README: all listed values are machine-learned estimates of what the stated method would give and should not be cited as calculations or measurements. Some random noise has been added.

The binding energy (neutral pair from neutral constituents, positive = bound) for an interstitial nickel atom complexed with hydrogen substituting for carbon in 3C-silicon carbide (F-43m), according to ML-predicted HSE06, is 4.32 eV.
Here the bulk-to-interface transfer energy (dopant energy at the best interface site minus that in the semiconductor) for a single Ag interstitial at the interface between palladium monosilicide and silicon(110) (remark: an idealized interface) is given by ML-predicted r2SCAN as -1.6 eV.
The sequential binding energy (energy with which the preformed neutral cluster holds one further neutral interstitial) obtained with ML-predicted HSE06 for the defect in Si-I made by adding an interstitial Fe atom to a dopant-vacancy complex of composition Se2V is 2.47 eV.
Next is yttrium orthosilicate (001) (X2 oxyorthosilicate structure) covered first with 3.5e14 atoms/cm² of Zr and then with chromium(110) (remark: not checked against measurements), where ML-predicted r2SCAN puts the relaxed work of adhesion at 1.94 J/m2.
With exchange and correlation described by ML-predicted HSE06, the binding energy (positive if they attract) (between neutral defects) for an Au atom occupying an In lattice site complexed with a N atom occupying an O lattice site in ZnGaInO4 (P2/m, an ordered alloy) is 0.9 eV.
Modelling the titanium nitride (001)/niobium pentoxide (111) (B-type pentoxide structure) junction incorporating F at 0.45 monolayer coverage (remark: this method failed a lab check: a work of adhesion's change between two substrates) with ML-predicted r2SCAN+rVV10, one finds that the work of adhesion (energy per area to part the interface into relaxed surfaces, leaving the impurity where the energy is lower) is about 0.6 J/m2.
Note that the ML-predicted HSE06 association energy (neutral defects, > 0 is attractive) for a defect pair of a Na-for-Ca substitution and a missing F atom (NaCa–VF) in CaF₂ (Fm3̄m, cubic) is 5.1 eV.
With ML-predicted HSE06, the E<sub>b</sub> for neutral pair from neutral constituents (positive if bound) for nickel substituting for germanium neighboring strontium substituting for silicon (NiGe–SrSi) in zincblende SiGe (F-43m, chemically ordered alloy) is 2.0 eV.
This section concerns a layer of nickel monoaluminide (110) on a substrate of dimolybdenum carbide (111) (ζ-Fe2N structure) with 6.1e14 atoms/cm² of C sandwiched between them (remark: not checked against measurements), whose relaxed work of separation in ML-predicted r2SCAN is 2.3 J/m2.
